* orthorhombic Y2H3 (space group Fdd2), neutral H-site vacancy, H-rich growth conditions: ML-r²SCAN energy of formation 1.63 eV
* monoclinic Ba2HoRuO6 (space group P21/c), neutral O-site vacancy, O-rich growth conditions: ML-r²SCAN energy of formation 4.17 eV
* monoclinic Fe6Ga2Ba (space group C2/m), neutral Fe-site vacancy, Fe-rich growth conditions: ML-r²SCAN energy of formation 1.01 eV
* Cr7Ge (space group P4/mmm), neutral Ge vacancy, Ge-rich: ML-r²SCAN energy of formation 2.58 eV
* monoclinic Na2Mg2HfO5 (space group C2/m), neutral O-site vacancy, O-rich growth conditions: ML-r²SCAN energy of formation 7.05 eV
* tetragonal MnScAl2 (space group I4/mmm), neutral Mn-site vacancy, Mn-rich growth conditions: ML-r²SCAN energy of formation 1.11 eV
* triclinic Li5V4N8 (space group P1), neutral N-site vacancy, N-rich growth conditions: ML-r²SCAN energy of formation 1.76 eV
* orthorhombic Hf8Ti2AuN7 (space group Cmcm), neutral N-site vacancy, N-rich growth conditions: ML-r²SCAN energy of formation 3.48 eV
* tetragonal Na2Hf6N7 (space group P42/m), neutral N-site vacancy, N-rich growth conditions: ML-r²SCAN energy of formation 3.79 eV
* monoclinic SrSb2 (space group P21/m), neutral Sr-site vacancy, Sr-rich growth conditions: ML-r²SCAN+rVV10 energy of formation 3.34 eV
* trigonal YTaS3 (space group P-31m), neutral Ta-site vacancy, Ta-rich growth conditions: ML-r²SCAN energy of formation 1.88 eV
* rhombohedral HgIn4As4Se (space group R3m), neutral Hg-site vacancy, Hg-rich growth conditions: ML-r²SCAN+rVV10 energy of formation 1.57 eV
* Ti4GeO10 (space group I41/a), neutral O vacancy, O-rich: ML-r²SCAN energy of formation 3.81 eV
* monoclinic Ni4Ge3Si (space group P21/m), neutral Ge-site vacancy, Ge-rich growth conditions: ML-r²SCAN energy of formation 1.40 eV
* Ba3HfFeSn3 (space group Cmcm), neutral Sn vacancy, Sn-rich: ML-r²SCAN energy of formation 2.48 eV
* cubic CrSi4O11 (space group Im-3), neutral O-site vacancy, O-rich growth conditions: ML-r²SCAN+U energy of formation 2.33 eV
* triclinic Pt2B2O5 (space group P1), neutral O-site vacancy, O-rich growth conditions: ML-r²SCAN energy of formation 3.97 eV
* cubic MgCd3S4 (space group P-43m), neutral Cd-site vacancy, Cd-rich growth conditions: ML-r²SCAN+rVV10 energy of formation 4.61 eV
* monoclinic magnesium phosphate (Mg3(PO4)2) (space group P21/c), neutral O-site vacancy, O-rich growth conditions: ML-r²SCAN+U energy of formation 5.16 eV
* orthorhombic Tl2W2O9 (space group Pbcn), neutral O-site vacancy, O-rich growth conditions: ML-r²SCAN energy of formation 1.61 eV
* monoclinic Na3GaS3 (space group P21/c), neutral S-site vacancy, S-rich growth conditions: ML-HSE06+D3 energy of formation 2.90 eV
* monoclinic Ca2Ru9Zn3 (space group C2/c), neutral Zn-site vacancy, Zn-rich growth conditions: ML-r²SCAN energy of formation 1.98 eV
* monoclinic CSb7 (space group P2/m), neutral Sb-site vacancy, Sb-rich growth conditions: ML-r²SCAN energy of formation 0.69 eV
* orthorhombic La2MgCu3 (space group Fmmm), neutral Cu-site vacancy, Cu-rich growth conditions: ML-r²SCAN energy of formation 0.53 eV